Predictions of a model fitted to DFT for possibly hypothetical materials (not simulated directly).

In2GeSe (I-42d), substitutional N on the Se site (NSe) | ML-r2SCAN+rVV10 with HSE06 band edges (remark: further charges may be stable) | (0/-) acceptor level above the valence band 0.02 eV
ordered ZnSe0.875S0.125 (F-43m), substitutional Li on the Zn site (LiZn) | ML-r2SCAN with HSE06 band edges (remark: further charges may be stable) | (0/-) acceptor level above the valence band 0.12 eV
YPO4 (I41/amd), substitutional C on the O site (CO) | ML-r2SCAN with HSE06 band edges (remark: further charges may be stable) | (0/-) acceptor level above the valence band 4.22 eV
WS2 (P63/mmc), substitutional Ti on the W site (TiW) | ML-HSE06 (remark: further charges may be stable) | (0/-) acceptor level above the valence band 0.19 eV
GeSe2 (I-42d), substitutional Ga on the Ge site (GaGe) | ML-r2SCAN+rVV10 with HSE06 band edges (remark: further charges may be stable) | (0/-) acceptor level above the valence band 0.40 eV
Ag2CdSiTe4 (I-42m), substitutional Li on the Cd site (LiCd) | ML-r2SCAN+rVV10 with HSE06 band edges (remark: further charges may be stable) | (0/-) acceptor level above the valence band 0.04 eV
NbRuSb (F-43m), substitutional vanadium on the Sb site | ML-r2SCAN with HSE06 band edges (remark: further charges may be stable) | (0/-) acceptor level above the valence band 0.52 eV
Cs3Bi2Br9 perovskite, substitutional Ni on the Bi site (NiBi) | ML-HSE06 (remark: further charges may be stable) | (0/-) acceptor level above the valence band 0.49 eV
ThOSe (P4/nmm), substitutional Nb on the Th site (NbTh) | ML-DD-RSH-CAM (remark: further charges may be stable) | (0/-) acceptor level above the valence band 1.21 eV
bytízite (Cu3SbSe3), substitutional W on the Sb site (WSb) | ML-HSE06 (remark: further charges may be stable) | (0/-) acceptor level above the valence band 0.99 eV
Cu2MgGeSe2S2 (Fmm2), Cu-site vacancy (VCu) | ML-r2SCAN with HSE06 band edges (remark: further charges may be stable) | (0/-) acceptor level above the valence band 0.06 eV
SnF4 (I4/mmm), substitutional O on the F site (OF) | ML-r2SCAN+rVV10 with HSE06 band edges (remark: further charges may be stable) | (0/-) acceptor level above the valence band 3.40 eV
InTe (R3m), substitutional N on the Te site (NTe) | ML-DD-RSH-CAM (remark: further charges may be stable) | (0/-) acceptor level above the valence band 0.07 eV
InP (F-43m), substitutional Ru on the In site (RuIn) | ML-HSE06 (remark: further charges may be stable) | (0/-) acceptor level above the valence band 1.33 eV
ZnGeAs2 (I-42d), substitutional Cr on the Zn site (CrZn) | ML-DD-RSH-CAM (remark: further charges may be stable) | (0/-) acceptor level above the valence band 0.84 eV
BeSnAs2 (I-42d), substitutional Sb on the Sn site (SbSn) | ML-r2SCAN with HSE06 band edges (remark: further charges may be stable) | (0/-) acceptor level above the valence band 1.25 eV
SrCa2Sb2 (P-3m1), substitutional C on the Sb site (CSb) | ML-HSE06 (remark: further charges may be stable) | (0/-) acceptor level above the valence band 0.70 eV
ordered BeSn0.5Si0.5As2 (I-4), substitutional P on the As site (PAs) | ML-HSE06 (remark: further charges may be stable) | (0/-) acceptor level above the valence band 1.53 eV
C18H28CoF6O6 (P-1), H-site vacancy (VH) | ML-HSE06 (remark: further charges may be stable) | (0/-) acceptor level above the valence band 3.36 eV
K2Na2CeS4 (C2/m), F on S's site | ML-r2SCAN+rVV10 with HSE06 band edges (remark: further charges may be stable) | (0/-) acceptor level above the valence band 2.65 eV
Ca4Bi2O (I4/mmm), substitutional Pb on the Bi site (PbBi) | ML-HSE06 (remark: further charges may be stable) | (0/-) acceptor level above the valence band 0.10 eV
NaPrTe2 (Fd-3m), N on Te's site | ML-r2SCAN+rVV10 with HSE06 band edges (remark: further charges may be stable; 4f levels left out) | (0/-) acceptor level above the valence band 0.10 eV
CuAlS2 (P-4m2), Cu on Al's site | ML-r2SCAN with HSE06 band edges (remark: further charges may be stable) | (0/-) acceptor level above the valence band 0.77 eV
YGaO3 (Pnma), substitutional Zr on the Y site (ZrY) | ML-DD-RSH-CAM (remark: further charges may be stable) | (0/-) acceptor level above the valence band 6.83 eV